Estimates from a network trained on simulations for known or invented materials (not first-principles results)

| Formula | Space group | Functional | Crystal binding energy relative to isolated atoms [eV atom⁻¹] |
|---|---|---|---|
| tetragonal IrTi₈TeO₂₀ | I-4, tetragonal | ML-r2SCAN | 6.3 |